These calculated values have been blurred a little, so none is exact.

Estimated valence band offset (barrier for holes from 4H-SiC into Hf2Nb2O9) for the interface between Hf2Nb2O9 and 4H-SiC (remark: a learned potential made the glass) (approximate r2SCAN with hybrid band edges): about 2.7 eV.
In this work, the segregation energy from bulk Al0.5Ga0.5As for Se in place of As at the interface of Al0.5Ga0.5As on GaAs(001) (1.56×10¹⁴ per cm²) at the approximate r2SCAN level is 0.04 eV.
For the (0/-1) charge transition level above the VBM of P at the N position adjacent to C at the N position (PN–CN) in hexagonal gallium mononitride, approximate HSE06 yields 1.57 eV.
Approximate r2SCAN | Rh-vacancy-assisted migration of Rh-site Ru in fcc elemental rhodium | activation energy of the diffusion coefficient | 3.5 eV
Next is a Ga vacancy adjacent to N at the O position (VGa–NO) in indium gallium zinc oxide (#10, an ordered alloy) (remark: the host may rearrange around N_O–v_Ga(+4); N_O–v_Ga(+4) may not be converged; the host may rearrange around N_O–v_Ga(+2)), where approximate r2SCAN puts the (+4/+2) charge transition level above the VBM at about -0.07 eV.
In this work, the highest saddle-point energy for solute jumps for Ti migration by the vacancy mechanism in ZnTe (F-43m, zinc-blende, on Zn's site, paired with a vacancy of Zn, charge 0) at the approximate HSE06 level is 1.20 eV.
Q: What is the approximate HSE06 + SOC ΦBn shift for In_Si at the a-Ti0.50Si0.50/Si contact (plane 4, site 2, 4 Si neighbours, sample 3)? A: about 0.55 eV.
Evaluating the pair binding energy for (Ge_Si-Se_Si)[+2] from Ge_Si[0] + Se_Si[+2] (energy released on pairing) for a substitutional Se dopant adjacent to a substitutional Ge dopant (SeSi–GeSi) in diamond cubic elemental silicon (#227) with approximate HSE06 gives -0.06 eV.
Next is S at the N position adjacent to S at the N position (SN–SN) in wurtzite gallium mononitride, where approximate r2SCAN puts the pair binding energy for (S_N-S_N)[+2] from S_N[+1] + S_N[+1] (energy released on pairing) at -0.6 eV.
The table lists the approximate r2SCAN (+1/-1) charge transition level above the VBM for Cu in an interstitial position (Cu_i) in quartz (silicon(IV) oxide) (#154) (remark: the host may rearrange around Cu_i(-1)) as 4.83 eV.
As for the Σ3(111) GB in Co with interstitial N at site 1 in a 2× supercell, the segregation energy per point defect with approximate r2SCAN comes out at about 0.05 eV.
For Tl in place of Ge or Si at the interface of Si0.5Ge0.5 on Si(001) (1.69×10¹⁴ per cm²) (remark: the alloy is an ordered stand-in), the approximate HSE06 energy change on moving the impurity from bulk silicon to the interface is about -0.32 eV.
